ML estimates for materials that may not exist (not first-principles results):

* non-crystalline TiO2–PbO (77 mol% TiO2, 23 mol% PbO): ML-r2SCAN (remark: a learned potential made the glass) low-frequency dielectric constant 31
* amorphous Sb21Ge25Se54: ML-r2SCAN (remark: a learned potential made the glass) low-frequency dielectric constant 20